crystal	functional	interface energy E_int [J/m^2]
Pd5In3 on Si(110), with segregated Mg	ML-r2SCAN	0.24
Ag3Sb on a GaP(110) substrate	ML-r2SCAN	0.80
PdCu on an AlGaSb2(001) substrate	ML-r2SCAN	-0.54
CrP2 on Si(001), with segregated Al	ML-r2SCAN	1.11